Predictions of a model fitted to DFT for real and hypothetical materials

[ML-r2SCAN] Hf7C5Cl4 in P-3m1: estimated VBM–CBM gap = 0.00 eV